Machine-learning estimates, not calculations

| formula | method | remark | work of separation [J/m²] |
|---|---|---|---|
| film of cubic LaPd₃ (100) on orthorhombic Sb₂Se₃ (100) | ML-estimated r2SCAN+rVV10 | this method failed a lab check: work of separation | 1.78 |
| film of cubic LuRh₂ (110) on NaTl-type LiGa (110) | ML-estimated r2SCAN+rVV10 | - | 2.85 |
| film of rock-salt InTe (111) on L12 CuAu₃ (111) | ML-estimated r2SCAN+rVV10 | - | 1.56 |
| Pm-3m PbTiO3(100) on P-3m1 Nd2O3(0001) | ML-estimated r2SCAN+rVV10 | - | 1.58 |
| film of hexagonal Hf₅Ge₃ (101̄0) on cubic ZnAl₂O₄ (110) | ML-estimated r2SCAN+rVV10 | this method failed a lab check: work of separation | 2.55 |
| R32 Ni3S2(01-12) on I4/mcm Ta2B(001) | ML-estimated r2SCAN+rVV10 | - | 3.95 |
| film of orthorhombic FeAl₆ (001) on CrB-type NiB (111) | ML-estimated r2SCAN+rVV10 | - | 2.69 |
| film of cubic LaS (100) on bcc V (110) | ML-estimated r2SCAN+rVV10 | - | 2.12 |
| film of cubic YH₂ (111) on rhombohedral ZnPdF₆ (0001) | ML-estimated r2SCAN+rVV10 | this method failed a lab check: work of separation | 6.48 |
| Sn (100)/YVO₄ (100) | ML-estimated r2SCAN+rVV10 | this method failed a lab check: a work of adhesion's change between two substrates | 0.43 |
| film of bcc Cr (110) on orthorhombic SrSnO₃ (001) | ML-estimated r2SCAN+rVV10 | this method failed a lab check: work of separation | 3.69 |
| film of fcc Al (110) on tetragonal Cu₂ZnGeSe₄ (101) | ML-estimated r2SCAN+rVV10 | this method failed a lab check: work of separation | 1.31 |
| film of fcc Pd (110) on α-V₃S (110) | ML-estimated r2SCAN+rVV10 | - | 3.64 |
| Mg (0001)/Ta-terminated Ta₂N (101̄1) | ML-estimated r2SCAN+rVV10 | this method has passed no lab check, and failed one on pairs that react | 2.84 |
| film of MAX-phase Zr₂InN (0001) on rhombohedral Ti₂O₃ (0001) | ML-estimated r2SCAN+rVV10 | - | 2.14 |
| film of C15 NdPt₂ (100) on tetragonal BaTiO₃ (100) | ML-estimated r2SCAN+rVV10 | this method failed a lab check: work of separation | 2.89 |
| Fm-3m TaC(100) on P42/nmc HfO2(001) | ML-estimated r2SCAN+rVV10 | this method failed a lab check: work of separation | 1.8 |
| P63mc Ru7B3(10-10) on P-3m1 PtSe2(0001) | ML-estimated r2SCAN+rVV10 | - | 1.73 |
| film of orthorhombic Co₂Si (101) on fcc Al (100) | ML-estimated r2SCAN+rVV10 | - | 3.98 |
| film of cubic CoSi₂ (111) on cubic TiW (111) [bcc (111)] | ML-estimated r2SCAN+rVV10 | - | 4.5 |
| Ce(111) on RhSi(001) (FeSi structure) | ML-estimated r2SCAN+rVV10 | this method has passed no lab check, and failed one on pairs that react | 3.08 |
| film of tetragonal Pt₃Ge (101) on orthorhombic Pd₃Te₂ (010) | ML-estimated r2SCAN+rVV10 | - | 2.2 |
| film of spinel ZnCr₂O₄ (111) on hexagonal K₃Sb (0001) | ML-estimated r2SCAN+rVV10 | - | 1.42 |
| film of hexagonal MgB₂ (101̄1) on cubic RbH (100) | ML-estimated r2SCAN+rVV10 | this method failed a lab check: work of separation | 0.46 |
| film of trigonal MgBe₂N₂ (0001) on orthorhombic TlAgTe (001) | ML-estimated r2SCAN+rVV10 | - | 0.26 |
| film of rhombohedral RbLuS₂ (0001) on rhombohedral InSe (0001) | ML-estimated r2SCAN+rVV10 | - | 0.23 |
| film of L12 VIr₃ (111) on cubic InSb (111)A | ML-estimated r2SCAN+rVV10 | this method failed a lab check: work of separation | 2.51 |
| film of CsCl-type TbZn (110) on rhombohedral CaMgC₂O₆ (101̄1) | ML-estimated r2SCAN+rVV10 | this method failed a lab check: work of separation | 0.94 |
| film of orthorhombic Ir₂Si (001) on monoclinic CaGa₄O₇ (110) | ML-estimated r2SCAN+rVV10 | this method failed a lab check: work of separation | 1.98 |
| I4/mmm WSi2(110) on R-3m RbTmS2(0001) | ML-estimated r2SCAN+rVV10 | this method failed a lab check: work of separation | 0.34 |
| Cmmm Nb5B6(010) on C2 Ni5Ge3(100) | ML-estimated r2SCAN+rVV10 | - | 4.93 |
| film of orthorhombic CoGe₂ (111) on rhombohedral Zr₃O (101̄1) | ML-estimated r2SCAN+rVV10 | - | 3.32 |